AgAu$_{2}$Sn$_{8}$ [#12] / ML-LDA / incompressibility 70 GPa
Al$_{2}$CuLa [#63] / ML-r²SCAN / Drude plasma frequency 3.70 eV
(1 1 1)-oriented AuBiPd$_{2}$ surface [#225] / ML-r²SCAN / surface energy per unit area 0.87 J m⁻²
(10$\bar{1}$4)-oriented LuO$_{6}$Sb$_{3}$ surface [#148] / ML-r²SCAN / valence band maximum below the vacuum level 5.23 eV
RbKTa2O6 [Fm-3m], (331) surface / ML-r²SCAN / surface energy per unit area 1.08 J m⁻²
(0001)-oriented Ce$_{2}$Ni$_{3}$Si surface [#194] / ML-RPBE / H adsorption energy (RPBE) -0.53 eV
(1 0 0)-oriented AgMoO$_{6}$P surface [#14] / ML-r²SCAN / surface energy per unit area 0.36 J m⁻²
GdSi2 on CdSe(000-1) / ML-r2SCAN with HSE06 band edges (remark: this method failed a lab check; 4f levels left out) / n-type barrier height -0.08 eV
amorphous W59Co22Y12B7 / ML-r²SCAN (remark: a learned potential made the glass) / density 13.99 g cm⁻³
Pt$_{2}$B(0001) (P6$_{3}$/mmc) deposited on AlInN$_{2}$(010) (Pmc2$_{1}$) [wurtzite (10-10)] / ML-r2SCAN+rVV10 (remark: this method failed a lab check) / interface separation energy 2.68 J m⁻²
LiCaP [F-43m], interstitial P / ML-HSE06 (remark: further charges may be stable) / acceptor ionization energy (0/-) 1.25 eV
Mg2SiO4 [Imma], Li on Mg's site / an ML model of the study of a defect (r2SCAN, against HSE06's band edges, with one trapped carrier's self-interaction removed) (remark: further charges may be stable) / formation energy of the defect with the Fermi level at mid-gap, under growth conditions that favour it -0.20 eV
CuGeS$_{7}$Y$_{3}$ [#173], sodium atom occupying a germanium lattice site, growth conditions most conducive to defect formation / ML-r2SCAN with HSE06 band edges (remark: further charges may be stable) / formation energy with the Fermi level at midgap 2.40 eV
CsLa$_{2}$LiTe$_{4}$ [#63] / ML-r2SCAN+rVV10 / m$_{e}$* 0.60 m₀
CuF$_{12}$Mn$_{2}$ [#2] / ML-r2SCAN+U+rVV10 and HSE06 / static dielectric constant 5.76
(2 0 1)-oriented AuSnTi$_{6}$ surface [#200] / ML-PBEsol / surface energy per unit area 2.16 J m⁻²